These calculated values have been blurred a little, so none is exact.

As for a complex of Al substituting for Zr and Sc substituting for Zr in monoclinic O<sub>2</sub>Zr (P2<sub>1</sub>/c, #14), the metastable (−2/−1) defect level below the bottom of the conduction band with approximate HSE06 comes out at about 3.96 eV.
Applied to F on O's site next to Ge on La's site in hexagonal La2O3 (P-3m1) (remark: the host may rearrange around F_O–Ge_La(-2)), approximate HSE06 gives the metastable (−3/−2) defect level below the bottom of the conduction band as about 0.5 eV.
For a complex of Al substituting for Hf and N substituting for O in ordered Hf<sub>0.5</sub>Zr<sub>0.5</sub>O<sub>2</sub> (Pc, #7, ordered arrangement of the alloy atoms), the approximate HSE06 metastable (−2/−1) defect level below the bottom of the conduction band is 2.97 eV.
Here the metastable (−3/−2) defect level below the bottom of the conduction band for a vacant Zr site in monoclinic O<sub>2</sub>Zr (remark: v_Zr can rearrange into a lower defect) is given by approximate HSE06 as 3.17 eV.
The entry for a complex of W substituting for Hf and a vacant Hf site in ordered Hf<sub>0.5</sub>Zr<sub>0.5</sub>O<sub>2</sub> (Pc, #7, ordered arrangement of the alloy atoms) (remark: W_Hf–v_Hf can rearrange into a lower defect; a level of W_Hf–v_Hf may be missing) records the approximate HSE06 metastable (−1/0) defect level below the bottom of the conduction band as about 3.79 eV.
